Please note that all values here are machine-learned estimates of the indicated method's results, not actual calculations or measurements. Some random noise has been added.

Our surrogate r²SCAN estimate of the bulk-to-interface segregation energy for As on a host lattice site at the interface of EuSi2 on Si(001) (remark: an idealized interface) is -1.26 eV.
In the surrogate HSE06 description of a defect pair of an oxygen monovacancy and a bismuth dopant on an oxygen site in wurtzite zinc(II) oxide (P6$_{3}$mc), the association energy for neutral pair from neutral constituents (isolated defects minus complex) is 1.7 eV.
Property: work of separation (relaxed separated slabs minus the joined interface, per unit area, with the impurity on its preferred side); system: RuAl(110)/WC-ended ζ-Fe2N-structured W2C(110) with 1.3e15 atoms/cm² of Cl between film and substrate (remark: this method has passed no lab check, and failed one on pairs that react); surrogate r2SCAN+rVV10 value: 2.2 J m-2.
Our surrogate r²SCAN estimate of the energy of segregation (dopant at the optimal interface site minus dopant in the semiconductor) for interstitial B at the junction of ZrPt3 and SiGe(001) (remark: an idealized interface) is -2.7 eV.
Density functional theory with surrogate HSE06 puts the binding energy E_b (neutral defects, energy cost of separating the pair) for Ag on B's site next to Mo on B's site in cubic BAs (F-43m) at about 0.3 eV.
For Ba on Si's site next to P on Si's site in diamond cubic Si (Fd-3m), the binding energy (positive if they attract) (between neutral defects) expected from surrogate HSE06 is 2.2 eV.
